Estimates, from a fitted model

Columns: ML-estimated enthalpy of formation ΔH_f [eV/atom]; ML-estimated Young's modulus [GPa]
In₃Rh₂ | -0.48 141
Tl2SI6 | -0.24 18.6
Y₆Ti₃S₁₄ | -2.1 111
diboron triselenide | -0.23 29.6
PdAs3 | -0.23 120
VCo₂Ge | -0.32 197
BaBr₂(H₂Se)₂ | -0.9 19.9
niobium monofluoride | -1.6 124
osmium(IV) bromide | -0.31 19.6
Sr₂HgS₃ | -1.7 62
Sn0.4Ca0.6Se | -1.5 67
CsAgS | -0.8 20.5
Pr₂Mo₃O₁₂ | -2.6 72
Te₀.₁O₀.₉ | -0.08 29.9
dipotassium tetrasulfide | -0.80 20.4
Ge0.92Al0.08 | -0.02 96
La₃Sc₅O₁₂ | -3.9 213
Sb3S6N | -0.14 35.8
Cs2GaCl6 | -1.8 12.8
Al₂Se₇Ge₂ | -0.65 39.1
GaBr₄ | -0.9 11.6
As1.19Sb0.81O3 | -1.4 39.4
Lu₀.₉₆VBi₀.₀₄O₄ | -3.1 143
Cs3P | -0.39 13.6
SiZr₃ | -0.63 166
caesium hexafluorophosphate | -3.0 15.0
rhombohedral silver orthotellurate (R3̄) | -0.49 45.4
titanium orthosilicate | -3.2 241
CuNiO2 | -1.0 164
ZnMn₂ | -0.08 153
Ba₃NiAs₈ | -0.74 63
GdYbO3 | -3.8 185